Formula  Symmetry  System  Theory  Remark  Transition level ε(−/0) measured from the VBM [eV]
CaO6Sb2  P-31m  Si substituting for Sb (SiSb)  ML-DFT-HSE06  further charges may be stable  1.6